Machine-learning estimates, not calculations

- SiGe (space group F-43m), interstitial Fe diffusion, ordered zinc-blende, +3 charge state: estimated r2SCAN migration barrier 0.88 eV